These calculated values have been blurred a little, so none is exact

According to approximate r2SCAN, substitutional W on the Ni sublattice diffusing with a Ni vacancy in fcc Ni has a diffusion barrier (in all three dimensions) of 1.38 eV.
According to approximate HSE06, the 0 state of S in interstitial configuration in SiGe (ordered zinc-blende) (remark: The program warned of excitonic_instability at the lowest form or on the highest hop, so an electronic state may not be the lowest; At the highest saddle the closed shell isn't the lowest electronic state) has a migration energy (in all three dimensions) of 2.05 eV.
According to approximate HSE06, the interstitial Si atom with charge 0 in zinc-blende ZnSe has an activation energy for migration (in all three dimensions) of 0.77 eV.
According to approximate r2SCAN, the interstitial Ga atom in charge state +3 in quartz-type GeO2 has a migration energy (along [0 0 1]) of 0.14 eV.
At the approximate r2SCAN level, As_P + V_P complex in charge state -1 in zinc-blende GaP shows an energy barrier for diffusion (excluding formation) (in all three dimensions) of 2.33 eV.
According to approximate DFT-r2SCAN, vanadium migration by the interstitial mechanism in InGaAs2 in P-4m2 (ordered zinc-blende, charge +2, unpaired electrons: 3) has an E_m in the (0 0 1) plane of 1.48 eV.
According to approximate r2SCAN, Br interstitial carrying total charge +1 in YF3 in Pnma (orthorhombic) has a diffusion barrier (along [0 1 0]) of 1.17 eV.
According to approximate r2SCAN, interstitial N [-3] in Sc2O3 (bixbyite) (remark: In r2SCAN a form with the displaced host atom further from the guest, or the host further rearranged, lies up to 0.3 eV below the lowest compact form) has an energy barrier for diffusion (excluding formation) (in all three dimensions) of 2.47 eV.
At the approximate HSE06 level, the Sb interstitial in the -1 charge state in AlAs in F-43m (zinc-blende) (remark: In r2SCAN a form with the displaced host atom further from the guest, or the host further rearranged, lies up to 0.6 eV below the lowest compact form) shows an energy barrier for diffusion (excluding formation) (in all three dimensions) of 0.32 eV.
According to approximate HSE06, interstitial N diffusion in Cu2O in Pn-3m (cuprite, charge +1, unpaired electrons: 2) has an energy barrier for diffusion (excluding formation) (in all three dimensions) of 1.1 eV.
At the approximate r2SCAN level, F in interstitial configuration in TaC in Fm-3m (rock-salt) shows a hopping barrier for long-range diffusion (in all three dimensions) of 1.53 eV.
According to approximate HSE06, Zr in interstitial configuration carrying total charge +4 in Y3Al5O12 (garnet) (remark: In r2SCAN a form with the displaced host atom further from the guest, or the host further rearranged, lies up to 0.2 eV below the lowest compact form) has a hopping barrier for long-range diffusion (in all three dimensions) of 2.04 eV.